1. a-Fe0.65P0.21Nb0.14: ML-DFT (r2SCAN) (remark: a learned potential made the glass; the modulus is about 15% above a fully relaxed glass's) Young's modulus 151 GPa
2. melt-quenched amorphous Bi0.79Ge0.13Se0.08: ML-r2SCAN+rVV10 (remark: a learned potential made the glass) Young's modulus 28 GPa
3. melt-quenched amorphous Nb0.46Zr0.37Ti0.17O2.23: ML-r2SCAN+rVV10 (remark: a learned potential made the glass) Young's modulus 102 GPa
4. amorphous Y47Co27Ti18Sc8 oxide: ML-r2SCAN+rVV10 (remark: a learned potential made the glass) Young's modulus 116 GPa
5. amorphous Ge45As7Se48: ML-r2SCAN+rVV10 (remark: a learned potential made the glass) Young's modulus 29 GPa
6. melt-quenched amorphous Hf0.49Al0.33Ge0.18O1.84: ML-r2SCAN+rVV10 (remark: a learned potential made the glass) Young's modulus 137 GPa
7. melt-quenched amorphous boron-nitrogen-hydrogen (73 at.% B, 6 at.% N and 21 at.% H, ρ = 2.274 g/cm³): ML-r2SCAN+rVV10 (remark: a learned potential made the glass) Young's modulus 308 GPa
8. melt-quenched amorphous B0.48Si0.34P0.18O1.85: ML-r2SCAN+rVV10 (remark: a learned potential made the glass) Young's modulus 43 GPa